Surrogate-model predictions for known or invented materials

1. Ba2NbN3 (Cmc21): ML-r²SCAN maximum longitudinal piezoelectric voltage coefficient g33* 125 mV m/N
2. Mg₁₀Si₅Hg₆Ge₃As₁₆ (#82): ML-r²SCAN maximum longitudinal piezoelectric voltage coefficient g33* 19 mV m/N
3. Zn₂TiO₄ (#91): ML-r²SCAN maximum longitudinal piezoelectric voltage coefficient g33* 0 mV m/N
4. Cu₄SnP₁₀ (#160): ML-r²SCAN maximum longitudinal piezoelectric voltage coefficient g33* 16 mV m/N
5. BaCaSiN₂F₂ (#160): ML-r²SCAN maximum longitudinal piezoelectric voltage coefficient g33* 49 mV m/N
6. ZnAu2SiS4 (I-4): ML-r2SCAN+rVV10 and r2SCAN maximum longitudinal piezoelectric voltage coefficient g33* 79 mV m/N
7. Ba₄Bi₆O₁₉ (#197): ML-r²SCAN maximum longitudinal piezoelectric voltage coefficient g33* 53 mV m/N
8. BaHgNF (#160): ML-r²SCAN maximum longitudinal piezoelectric voltage coefficient g33* 65 mV m/N
9. Sr₃YTa₂W₂O₁₂ (#1): ML-r2SCAN+U and HSE06 maximum longitudinal piezoelectric voltage coefficient g33* 12 mV m/N
10. Li₂CdPbS₄ (#121): ML-r²SCAN maximum longitudinal piezoelectric voltage coefficient g33* 88 mV m/N
11. KGeON (#29): ML-r²SCAN maximum longitudinal piezoelectric voltage coefficient g33* 16 mV m/N
12. LiVCaF₆ (#150): ML-r²SCAN maximum longitudinal piezoelectric voltage coefficient g33* 15 mV m/N
13. V3ScO6 (R3): ML-PBEsol+U maximum longitudinal piezoelectric voltage coefficient g33* 16 mV m/N
14. AgNS₂ (#161): ML-r²SCAN maximum longitudinal piezoelectric voltage coefficient g33* 175 mV m/N
15. Hg₂Ge₂AsB₃ (#5): ML-r²SCAN maximum longitudinal piezoelectric voltage coefficient g33* 19 mV m/N
16. Mg2In6NiO12 (Imm2): ML-r²SCAN maximum longitudinal piezoelectric voltage coefficient g33* 10 mV m/N
17. Bi2Te2S (R3m): ML-r2SCAN+rVV10 and r2SCAN maximum longitudinal piezoelectric voltage coefficient g33* 86 mV m/N
18. K₂Ba₅F₁₂ (#1): ML-r2SCAN+rVV10 and r2SCAN maximum longitudinal piezoelectric voltage coefficient g33* 56 mV m/N
19. LaAlZn₂As₂O₂ (#99): ML-r²SCAN maximum longitudinal piezoelectric voltage coefficient g33* 84 mV m/N
20. LiHg2PS4 (Pmn21): ML-r2SCAN+rVV10 and r2SCAN maximum longitudinal piezoelectric voltage coefficient g33* 103 mV m/N
21. Al2TeSe2 (P-4): ML-r2SCAN+rVV10 and r2SCAN maximum longitudinal piezoelectric voltage coefficient g33* 37 mV m/N
22. Sm4O4Te3 (Amm2): ML-r²SCAN maximum longitudinal piezoelectric voltage coefficient g33* 156 mV m/N
23. Au₃SbS₃ (#161): ML-r²SCAN maximum longitudinal piezoelectric voltage coefficient g33* 157 mV m/N
24. Zn₃Os₂O₇ (#36): ML-r2SCAN+U and HSE06 maximum longitudinal piezoelectric voltage coefficient g33* 19 mV m/N
25. Bi₂OF₅ (#1): ML-r2SCAN+U and HSE06 maximum longitudinal piezoelectric voltage coefficient g33* 109 mV m/N
26. Mg₂Ba₂TeS₃ (#5): ML-r2SCAN+rVV10 and r2SCAN maximum longitudinal piezoelectric voltage coefficient g33* 97 mV m/N
27. Rh2OF5 (P1): ML-r2SCAN+U and HSE06 maximum longitudinal piezoelectric voltage coefficient g33* 73 mV m/N
28. K₃AlInSb₂As (#23): ML-r2SCAN+rVV10 and r2SCAN maximum longitudinal piezoelectric voltage coefficient g33* 30 mV m/N
29. Hg₂GeSnP₄ (#82): ML-r²SCAN maximum longitudinal piezoelectric voltage coefficient g33* 6 mV m/N
30. BaZnP₂Se₆ (#4): ML-r²SCAN maximum longitudinal piezoelectric voltage coefficient g33* 63 mV m/N
31. BaZnNF (#6): ML-r²SCAN maximum longitudinal piezoelectric voltage coefficient g33* 58 mV m/N
32. CaSn₃(TiO₃)₄ (#155): ML-r2SCAN+U and HSE06 maximum longitudinal piezoelectric voltage coefficient g33* 168 mV m/N